These notes report only estimates from a machine-learned model of what the named methods would give, not calculations or measurements. Some random noise has been added.

With ML-estimated r2SCAN+rVV10, the film-substrate work of separation (including relaxation, with the impurity remaining on the surface where it is more stable) for the Pt(111)/Al2O3(0001) (corundum structure) stack with 5.1e14 B atoms per square centimetre between the layers (remark: this method failed a lab check: a work of adhesion's change between two substrates) is 2.5 J/m2.
We report the ML-estimated r2SCAN impurity-modified work of separation for the Cd(0001)/HfO2(110) (polar orthorhombic hafnia structure) interface after the addition of 12.3 atoms/nm² of Zr (remark: not checked against measurements) as 2.3 J/m2.
Modelling the Hf (hcp)/Si(001) heterointerface hosting a single vanadium interstitial (remark: an idealized interface) with ML-estimated r2SCAN, one finds that the best-site segregation energy is -2.2 eV.
For Ag(111)/LaInO3(010) (orthorhombic perovskite structure) with Cr at an areal density of 10.8 nm^-2 between film and substrate (remark: this method failed a lab check: a work of adhesion's change between two substrates), the ML-estimated r2SCAN+rVV10 interfacial work of separation is 1.8 J/m2.
ML-estimated r2SCAN+rVV10 relaxed work of separation (impurity left on the energetically preferred surface) for an interface holding 8.7 O atoms per square nanometre between Al(001) and Ga2O3(010) (β-gallia structure) (remark: this method failed a lab check: a work of adhesion's change between two substrates): 3.4 J/m².
For the nearest-neighbour configuration of substitutional P on the O site and Zr at an interstitial site in MgO (Fm-3m), the ML-estimated HSE06 association energy (energy released on pairing, with all species neutral) is 6.17 eV.
ML-estimated r2SCAN puts the work of separation for an overlayer of Mo(110) on TaN-ended Ta2N(11-21) (ε-Fe2N structure) with 9.8e14 P atoms per square centimetre at the buried interface (remark: not checked against measurements) at 2.7 J/m2.
For the Nb(110)/scheelite-type LiYF4(101) interface after the addition of 1.00 ML of Zr (remark: not checked against measurements), ML-estimated r2SCAN gives the relaxed separation energy per unit area as 0.73 J/m2.
With the ML-estimated HSE06 functional, the neutral-pair binding energy for the Fe-on-Hf substitution with substitutional F on the O site as its nearest neighbour in HfZrO4 works out to 4.8 eV.
For Sn substituting for Si where ErSi meets SiGe(001) (remark: an idealized interface), the interface segregation energy expected from ML-estimated r2SCAN is 0.11 eV.
What does ML-estimated r2SCAN+rVV10 give for the relaxed adhesion energy (work per area to split the interface, minimized over which surface keeps the impurity) of the Ru(0001)-on-Ga-ended 211 MAX-type Ti2GaC(0001) interface carrying 8.8e14 Cl atoms per square centimetre (remark: this method has passed no lab check, and failed one on pairs that react)? about 0.90 J/m2.
The ML-estimated r2SCAN prediction for the segregation energy of an interface between amorphous Al2Mg2O5 and Si(001) containing the Bi-on-Si substitution (remark: an idealized interface; a learned potential made the glass) is about -0.9 eV.
The ML-estimated HSE06 value of the association energy (energy released on pairing, with all species neutral) for Pt at a site normally held by N in the first coordination shell of P on the O sublattice in orthorhombic Si2N2O is 1.2 eV.
